crystal & theory & remark & effective metal work function [eV] \\
\hline
amorphous Al$_2$O$_3$ with a Ti$_3$Nb overlayer, with 2 interfacial O atoms per nm² & ML-r²SCAN & a learned potential made the glass; this method failed a lab check & 3.77 \\
amorphous HfSiO$_4$ with an Al$_3$Pd overlayer, with 2 interfacial O atoms per nm² & ML-r²SCAN & a learned potential made the glass; this method failed a lab check & 3.95 \\